# ML estimates for known or invented materials

Tl2MnCrF6 (P21) by ML-r2SCAN+U => me* 0.77 m_e
Ba2SmV2O7(PO4) (P21/c) by ML-r²SCAN => me* 14.2 m_e
InAl3S4 (P3) by ML-r2SCAN+rVV10 => me* 0.69 m_e
MgBeO2 (Pna21) by ML-r²SCAN => me* 0.46 m_e